| crystal | theory | unrelaxed work of separation W_sep [J/m^2] |
|---|---|---|
| monolayer α-In2Se3 (tetrahedral In down)/Re (10-10) | ML-r2SCAN+rVV10 | 4.63 |
| monolayer SnO/In (101) | ML-r2SCAN+rVV10 | 0.37 |